I41/a CaZnF4(001) on Fdd2 Ag2O3(010) | ML-r2SCAN+rVV10 with HSE06 band edges | band offset VBM(film) − VBM(substrate): -2.1 eV
F-43m TmNiSb(110) on Pm-3m KZnF3(110), fit 2 | ML-r2SCAN+rVV10 with HSE06 band edges (remark: 4f levels left out) | band offset VBM(film) − VBM(substrate): 4.9 eV
silicon nitride (10-10) [P31c]/bismuth oxyfluoride (001) [P4/nmm] interface | ML-r2SCAN+rVV10 with HSE06 band edges | band offset VBM(film) − VBM(substrate): 1.8 eV
RbHoS2(10-14) [R-3m]/tungsten diselenide (0001) [P63/mmc] interface, fit 2 | ML-r2SCAN+rVV10 with HSE06 band edges (remark: 4f levels left out) | band offset VBM(film) − VBM(substrate): -0.2 eV
Sr2PdO3(001) [Immm]/silicon(111) [Fd-3m] interface, fit 2 | ML-r2SCAN+rVV10 with HSE06 band edges | band offset VBM(film) − VBM(substrate): -0.8 eV
Pmc21 ScAlN2(010) [wurtzite (10-10)] on P213 RuSi(110), fit 4 | ML-r2SCAN+rVV10 with HSE06 band edges | band offset VBM(film) − VBM(substrate): -2.2 eV
Fm-3m Cs2PtCl6(100) on F-43m GaSb(110) | ML-r2SCAN+rVV10 with HSE06 band edges | band offset VBM(film) − VBM(substrate): -2.3 eV
copper zinc germanium sulfide (001) [I-42m]/gallium arsenide (100) [F-43m] interface | ML-r2SCAN+rVV10 with HSE06 band edges | band offset VBM(film) − VBM(substrate): -1.2 eV
P4/nmm ThOTe(001) on P4mm BaTiO3(100) | ML-r2SCAN+rVV10 with HSE06 band edges | band offset VBM(film) − VBM(substrate): 1.0 eV
Ga4GeO8(001) [C2/m]/lanthanum phosphide (100) [Fm-3m] interface | ML-r2SCAN+rVV10 with HSE06 band edges | band offset VBM(film) − VBM(substrate): -3.7 eV
zirconia(100) [P42/nmc]/lithium zinc phosphide (110) [F-43m] interface | ML-r2SCAN+rVV10 with HSE06 band edges | band offset VBM(film) − VBM(substrate): -3.7 eV
zinc selenide (110) [F-43m]/lanthanum aluminate (0001) [R-3c] interface | ML-r2SCAN+rVV10 with HSE06 band edges | band offset VBM(film) − VBM(substrate): 2.8 eV
thallium antimony telluride (10-14) [R-3m]/barium tungstate (001) [I41/a] interface | ML-r2SCAN+rVV10 with HSE06 band edges | band offset VBM(film) − VBM(substrate): 3.9 eV
magnesium tetraboride (001) [Pnma]/copper indium sulfide (101) [I-42d] interface | ML-r2SCAN+rVV10 with HSE06 band edges | band offset VBM(film) − VBM(substrate): 1.1 eV
Fm-3m NaCl(100) on Fm-3m RbH(100) | ML-r2SCAN+rVV10 with HSE06 band edges | band offset VBM(film) − VBM(substrate): -2.4 eV
I41/amd ZrSiO4(100) on I41/amd TiO2(101) | ML-r2SCAN+rVV10 with HSE06 band edges | band offset VBM(film) − VBM(substrate): -0.4 eV
cesium dichloroiodide (01-12) [R-3m]/aluminum fluoride (10-14) [R-3c] interface, fit 2 | ML-r2SCAN+rVV10 with HSE06 band edges | band offset VBM(film) − VBM(substrate): 5.4 eV
P-3m1 MgO2H2(0001) on F-43m ZnS(100) | ML-r2SCAN+rVV10 with HSE06 band edges | band offset VBM(film) − VBM(substrate): -2.2 eV
tellurium trioxide (01-12) [R-3c]/scandium oxide (100) [Ia-3] interface, fit 2 | ML-r2SCAN+rVV10 with HSE06 band edges | band offset VBM(film) − VBM(substrate): -1.1 eV
carbon(111) [Fd-3m]/barium titanate (100) [P4mm] interface | ML-r2SCAN+rVV10 with HSE06 band edges | band offset VBM(film) − VBM(substrate): 1.5 eV
F-43m InAs(110) on I41/amd YPO4(110), fit 2 | ML-r2SCAN+rVV10 with HSE06 band edges | band offset VBM(film) − VBM(substrate): 3.9 eV
germanium(111) [Fd-3m]/Ag2BaGeS4(001) [I-42m] interface | ML-r2SCAN+rVV10 with HSE06 band edges | band offset VBM(film) − VBM(substrate): 0.9 eV
copper gallium oxide (01-12) [R-3m]/Cu2CdGeTe4(110) [I-42m] interface, fit 2 | ML-r2SCAN+rVV10 with HSE06 band edges | band offset VBM(film) − VBM(substrate): -0.9 eV
copper aluminum ditelluride (110) [I-42d]/lanthanum aluminate (10-11) [R-3c] interface, fit 2 | ML-r2SCAN+rVV10 with HSE06 band edges | band offset VBM(film) − VBM(substrate): 3.5 eV
NaErS2(10-14) [R-3m]/zinc germanium phosphide (100) [I-42d] interface | ML-r2SCAN+rVV10 with HSE06 band edges (remark: 4f levels left out) | band offset VBM(film) − VBM(substrate): -1.3 eV
erbium oxyselenide (0001) [P-3m1]/cadmium selenide (10-10) [P63mc] interface | ML-r2SCAN+rVV10 with HSE06 band edges (remark: 4f levels left out) | band offset VBM(film) − VBM(substrate): 0.5 eV
cesium lead chloride (100) [Pm-3m]/Mg2PN3(100) [Cmc21] interface | ML-r2SCAN+rVV10 with HSE06 band edges | band offset VBM(film) − VBM(substrate): 0.5 eV
Fd-3m ZnGa2O4(111) on P63/mmc SrAgP(0001) | ML-r2SCAN+rVV10 with HSE06 band edges | band offset VBM(film) − VBM(substrate): -4.0 eV
P63/mmc WSe2(0001) on Pm-3m BaSnO3(110) | ML-r2SCAN+rVV10 with HSE06 band edges | band offset VBM(film) − VBM(substrate): 2.4 eV
R-3m TlBiTe2(0001) on Pm-3m BaZrO3(110) | ML-r2SCAN+rVV10 with HSE06 band edges | band offset VBM(film) − VBM(substrate): 2.8 eV
sodium tetrafluoroaluminate (010) [Cmcm]/Ba2ZnO3(010) [C2/c] interface | ML-r2SCAN+rVV10 with HSE06 band edges | band offset VBM(film) − VBM(substrate): -5.4 eV
titanium dioxide (112) [I41/amd]/cadmium telluride (110) [F-43m] interface | ML-r2SCAN+rVV10 with HSE06 band edges | band offset VBM(film) − VBM(substrate): -3.0 eV